Approximate values: calculated results with some random noise added.

The predicted segregation energy per point defect for a Σ13(510) grain boundary in Cu, second form, with C for its tight atom, using approximate r2SCAN (Ansatz, on a learned potential's structure, mesh ang: 32), is -1.24 eV.
Our approximate r2SCAN (VASP, on a learned potential's structure, cutoff ev: 450, mesh ang: 32) estimate of the segregation energy per point defect for the Cu Σ9(221) GB with interstitial C (site 1) and substitutional O (large-volume site) is -1.07 eV.
For a system consisting of a W Σ3(112) grain boundary with C at interstitial site 1 (2-fold supercell), the approximate r2SCAN (Ansatz, on a learned potential's structure, grain ang: 15, mesh ang: 42, relaxed ang: 9) segregation energy per point defect is -2.2 eV.
With exchange and correlation described by approximate r2SCAN (VASP, on a learned potential's structure, cutoff ev: 450, mesh ang: 32, semicore: True), the segregation energy per point defect for a (10-13) grain boundary in Ru with S in hole 1 and S for its roomy atom is -1.2 eV.
The approximate r2SCAN (Ansatz, on a learned potential's structure, grain ang: 15, mesh ang: 32, relaxed ang: 10) data give the segregation energy per point defect for a Σ5(310) grain boundary in Mo with C at interstitial site 1, O at interstitial site 2 and substitutional C at the tight site as about -1.93 eV.
Note that the approximate r2SCAN (Ansatz, on a learned potential's structure, mesh ang: 45) segregation energy per point defect for a Σ13(510) grain boundary in Cu (second structure) with substitutional C at the tight site is about -0.94 eV.
Our approximate r2SCAN (Ansatz, on a learned potential's structure, mesh ang: 32) estimate of the segregation energy per point defect for a Σ13(510) grain boundary in Cu, second form, with S in hole 2 is -0.8 eV.
For reference, the approximate r2SCAN segregation energy per point defect for a Σ19(331) grain boundary in Cu with B in hole 1 and H in hole 2 is -0.2 eV.
Here the segregation energy per point defect for a (11-21) grain boundary in ruthenium with oxygen occupying interstitial position 1 is given by approximate r2SCAN (Ansatz, on a learned potential's structure, grain ang: 13, mesh ang: 32, relaxed ang: 9) as about -0.54 eV.
Within the approximate r2SCAN (Ansatz, grain ang: 15, mesh ang: 45, relaxed ang: 10) approximation, the segregation energy per point defect for the Co Σ11(113) grain boundary with Si substituted at the tight site takes the value 0.40 eV.
Q: What is the approximate r2SCAN segregation energy per point defect for a Σ19(116) grain boundary in Cu, second form, with C in hole 3 and C for its roomy atom and its tight atom taken out? A: about -1.07 eV.
Approximate r2SCAN (VASP, on a learned potential's structure, coarse mesh, cutoff ev: 450, semicore: True) puts the segregation energy per point defect for a Σ5(210) grain boundary in Mo with O at interstitial site 1, S at interstitial site 2 and a vacancy at the loose site (2-fold supercell) at about -2.10 eV.
For the Cu Σ27(115) GB with O segregated to the large-volume substitutional site in the 3× supercell, the approximate HSE06 (Ansatz, on a learned potential's structure, coarse mesh) segregation energy per point defect is 0.0 eV.
For reference, the approximate r2SCAN segregation energy per point defect for the Σ11(113) Cu GB with co-segregated C (interstitial position 2) and S (large-volume substitutional site) in a 4-fold cell is -0.15 eV.
Approximate r2SCAN (VASP, on a learned potential's structure, mesh ang: 32) | a Σ13(510) grain boundary in W with B in hole 1 | segregation energy per point defect | about -4.03 eV
Turning to a Σ11(113) grain boundary in Ir with P for its roomy atom, the approximate r2SCAN (Ansatz, relaxing) segregation energy per point defect amounts to -1.5 eV.
